ML-DFT-r2SCAN gives Zn2Ga2PO7 (space group P-1) a mean electron effective mass of 0.57 electron masses.
ML-DFT-r2SCAN predicts that Na4Nb3O12Ta (space group No. 146) has a mean electron effective mass of 1.84 electron masses.
ML-r2SCAN+rVV10 gives Ag3InTe4Zr (space group No. 215) a mean electron effective mass of 0.90 electron masses.
ML-DFT-r2SCAN gives Cr4MnNiS8 (space group No. 216) a mean electron effective mass of 2.14 electron masses.
ML-DFT-r2SCAN predicts that CaF6Zr (space group No. 14) has a mean electron effective mass of 11.1 electron masses.
ML-DFT-r2SCAN predicts that Ba3La2Sb4 (space group P21/m) has a mean electron effective mass of 0.50 electron masses.
ML-DFT-r2SCAN predicts that CsMoO4 (space group No. 123) has a mean electron effective mass of 5.3 electron masses.
ML-DFT-r2SCAN predicts that Mg2Na3O6Sb (space group No. 12) has a mean electron effective mass of 0.42 electron masses.
ML-r2SCAN+rVV10 gives Ag8Br48In7KRb8 (space group No. 5) a mean electron effective mass of 7.8 electron masses.
ML-r2SCAN+rVV10 predicts that AuLaSe3Sr (space group No. 11) has a mean electron effective mass of 0.34 electron masses.
ML-DFT-r2SCAN predicts that Na2O6PtRh2 (space group No. 12) has a mean electron effective mass of 2.18 electron masses.
ML-DFT-r2SCAN gives As4Ba4V (space group No. 2) a mean electron effective mass of 1.88 electron masses.